Machine-learning estimates, not calculations

ML-r²SCAN+rVV10 gives tetragonal Cr₅B₃(001) on a hexagonal Mg(0001) substrate a work of separation of 2.85 J/m².

ML-r²SCAN+rVV10 predicts that cubic AcH₂(111) on a cubic GaAs(111)B substrate (remark: this method failed a lab check: work of separation) has a work of separation of 1.79 J/m².

ML-r²SCAN+rVV10 predicts that a Pt(111)/LaPO₄(010) stack (remark: this method failed a lab check: a work of adhesion's change between two substrates) has a work of separation of 0.7 J/m².

ML-r²SCAN+rVV10 predicts that hexagonal TaS₂(0001) on a rhombohedral RbHoO₂(0001) substrate (remark: this method failed a lab check: work of separation) has a work of separation of 0.6 J/m².

ML-r²SCAN+rVV10 predicts that a Ga(010)/YAlO₃(010) stack (remark: this method failed a lab check: a work of adhesion's change between two substrates) has a work of separation of 1.84 J/m².

ML-r²SCAN+rVV10 gives tetragonal HfH₂(112) on a tetragonal TaMoN(001) substrate a work of separation of 2.13 J/m².

ML-r²SCAN+rVV10 gives CrB-type NiB(010) on a CrSi2-type TaGe₂(0001) substrate a work of separation of 2.78 J/m².

ML-r²SCAN+rVV10 predicts that Fm-3m NiO(100) on Pm-3m Mg3NF3(100) has a work of separation of 2.27 J/m².

ML-r²SCAN+rVV10 gives hexagonal Mg(10-10) on a trigonal Sc₂C(01-11) substrate a work of separation of 1.61 J/m².

ML-r²SCAN+rVV10 gives tetragonal YSi₂(103) on a tetragonal TiSb₂(101) substrate a work of separation of 1.41 J/m².

ML-r²SCAN+rVV10 gives monoclinic Nb₂O₅(100) on a cubic KZnF₃(110) substrate a work of separation of 0.88 J/m².

ML-r²SCAN+rVV10 predicts that FeSi-type PdGa(100) on a rhombohedral Ba₂NF(01-12) substrate (remark: this method failed a lab check: work of separation) has a work of separation of 0.68 J/m².

ML-r²SCAN+rVV10 gives Fm-3m LaMg3(111) on Pnma Ca2Sn(100) (remark: this method failed a lab check: work of separation) a work of separation of 1.57 J/m².

ML-r²SCAN+rVV10 predicts that rhombohedral NaLuS₂(10-14) on a half-Heusler YPtSb(110) substrate has a work of separation of 0.8 J/m².

ML-r²SCAN+rVV10 predicts that cubic Mo₃Ga(100) on a trigonal HfTe₂(0001) substrate has a work of separation of 1.66 J/m².

ML-r²SCAN+rVV10 gives P63/mmc Hf(10-11) on Fddd TiGe2(001) a work of separation of 3.7 J/m².

ML-r²SCAN+rVV10 gives FeB-type ZrGe(001) on an orthorhombic Cs₂Se₃(110) substrate (remark: this method failed a lab check: work of separation) a work of separation of 1.21 J/m².

ML-r²SCAN+rVV10 gives Fm-3m Cu(110) on Fd-3m YPt2(110) a work of separation of 3.33 J/m².

ML-r²SCAN+rVV10 predicts that a Ti(0001)/Zr-terminated CaZrO₃(010) stack (remark: this method failed a lab check: a work of adhesion's change between two substrates) has a work of separation of 2.43 J/m².

ML-r²SCAN+rVV10 gives tetragonal TiSb₂(110) on an AlB2-type ThNi₂(10-10) substrate a work of separation of 3.29 J/m².

ML-r²SCAN+rVV10 predicts that rhombohedral NaRhO₂(0001) on a rhombohedral Ba₃Nb₂O₈(0001) substrate has a work of separation of 1.56 J/m².

ML-r²SCAN+rVV10 predicts that hexagonal Zr(0001) on a rhombohedral Al₄C₃(0001) substrate (remark: this method failed a lab check: work of separation) has a work of separation of 3.04 J/m².

ML-r²SCAN+rVV10 predicts that spinel MgSc₂S₄(110) on a cubic GaP(110) substrate has a work of separation of 0.69 J/m².

ML-r²SCAN+rVV10 gives SiO₂(100) [P4₁2₁2] on a monoclinic TiS₃(10-1) substrate a work of separation of 1.32 J/m².